Compound  Space group  Functional  Refractive index at 589 nm for light polarized along c
rhombohedral Sb₂O₄Te  R3̄m, no. 166  ML-r²SCAN shifted to the HSE06 gap  2.60